C16H14I2O3 (space group P-1) by ML-r²SCAN+rVV10 → valence-band hole effective mass 7.0 m_0
orthorhombic Na2PdTe2 (space group Cmc21) by ML-r²SCAN+rVV10 → valence-band hole effective mass 1.02 m_0
monoclinic C18H10Br2N2O2Hf (space group C2/c) by ML-r²SCAN+rVV10 → valence-band hole effective mass 6.2 m_0
Fr3TlCl4 (space group P2/c) by ML-r²SCAN+rVV10 → valence-band hole effective mass 3.9 m_0
orthorhombic RbH2VCl5 (space group Immm) by ML-r²SCAN+U+rVV10 → valence-band hole effective mass 12.1 m_0
Ca(O2)Cl2 (space group C2/m) by ML-r²SCAN → valence-band hole effective mass 9.9 m_0
SrH10N11O (space group P21) by ML-r²SCAN+rVV10 → valence-band hole effective mass 15.4 m_0
monoclinic Ag2CuRhCl6 (space group P21/c) by ML-r²SCAN → valence-band hole effective mass 3.02 m_0
orthorhombic C2H3Cl3 (trichloroethane) (space group Pnma) by ML-r²SCAN+rVV10 → valence-band hole effective mass 4.7 m_0
tetragonal CsNaPrNbO5 (space group P4/nmm) by ML-r²SCAN → valence-band hole effective mass 2.33 m_0
AlSb2S2BrF4 (space group C2/c) by ML-r²SCAN+rVV10 → valence-band hole effective mass 1.00 m_0
AgGeF6 (space group P-1) by ML-r²SCAN → valence-band hole effective mass 12.5 m_0
rhombohedral Mn2La3V(PO4)6 (space group R3) by ML-r²SCAN+U → valence-band hole effective mass 19.5 m_0
monoclinic SnH4 (tin tetrahydride) (space group C2/c) by ML-r²SCAN+rVV10 → valence-band hole effective mass 1.96 m_0
FeSn3(P2O7)2 (space group P21/c) by ML-r²SCAN → valence-band hole effective mass 14.4 m_0
monoclinic K2Mg3I8 (space group C2/m) by ML-r²SCAN+rVV10 → valence-band hole effective mass 2.46 m_0
monoclinic Cs3Y2AlS6 (space group C2/m) by ML-r²SCAN+rVV10 → valence-band hole effective mass 1.19 m_0
trigonal DyH2Cl (space group P-3m1) by ML-r²SCAN+rVV10 → valence-band hole effective mass 0.35 m_0
tetragonal Cs2CaNb2O7 (space group I4/mmm) by ML-r²SCAN → valence-band hole effective mass 3.4 m_0
orthorhombic ErSeF (space group Pmmn) by ML-r²SCAN+rVV10 → valence-band hole effective mass 0.60 m_0
triclinic K2DyLuV4O14 (space group P-1) by ML-r²SCAN → valence-band hole effective mass 11.5 m_0
triclinic C14H24TiN2O10S4 (space group P-1) by ML-r²SCAN+rVV10 → valence-band hole effective mass 7.6 m_0
monoclinic Y2Sc2Se2SN2 (space group C2/m) by ML-r²SCAN+rVV10 → valence-band hole effective mass 0.58 m_0
monoclinic Cu2CdB2O6 (space group P21/c) by ML-r²SCAN → valence-band hole effective mass 5.5 m_0
Hf8SnTe7Se32 (space group C2/m) by ML-r²SCAN → valence-band hole effective mass 0.61 m_0
monoclinic Cs3Al2N3 (space group P21/m) by ML-r²SCAN+rVV10 → valence-band hole effective mass 2.77 m_0
cubic PbZr3O4F6 (space group Fm-3m) by ML-r²SCAN → valence-band hole effective mass 1.04 m_0
orthorhombic CsRbPdBr4 (space group Pmmm) by ML-r²SCAN+rVV10 → valence-band hole effective mass 4.8 m_0
HgMnF6 (space group R-3) by ML-r²SCAN+U+rVV10 → valence-band hole effective mass 4.1 m_0
monoclinic Cu2MnSnTe2Se2 (space group C2) by ML-r²SCAN+rVV10 → valence-band hole effective mass 0.74 m_0
Na2CdGe2S6 (space group I-4m2) by ML-r²SCAN → valence-band hole effective mass 1.59 m_0
monoclinic KLuAs2O7 (space group P21/c) by ML-r²SCAN → valence-band hole effective mass 10.4 m_0